# Values estimated by a neural network for real and hypothetical materials

compound & theory & remark & electron barrier [eV] \\
\hline
LaNi$_{2}$(110) [Fd-3m] on top of ZrSiO$_{4}$(110) [I4$_{1}$/amd] & ML-r2SCAN+rVV10 with HSE06 band edges & this method failed a lab check & 1.5 \\
Mg(0001) [P6$_{3}$/mmc] on top of SnSe$_{2}$(0001) [P-3m1] & ML-r2SCAN+rVV10 with HSE06 band edges & this method failed a lab check & 0.2 \\
YNi$_{2}$(111) [Fd-3m] on top of CdBr$_{2}$(0001) [P6$_{3}$mc] [4H polytype] & ML-r2SCAN+rVV10 with HSE06 band edges & this method failed a lab check & 0.2 \\
I4/mmm In(110) on Fm-3m PbSe(110) & ML-r2SCAN+rVV10 with HSE06 band edges & this method failed a lab check & -0.3 \\